Task: estimate the ML-DFT-HSE06 result for BaCaAl2Ge2N6 (space group P21).
Answer: heat of formation -0.90 eV per atom

Q: What does ML-HSEsol give for ordered Hg0.25Zn0.75Te (space group Pmn21)?
A: The heat of formation is -0.48 eV per atom.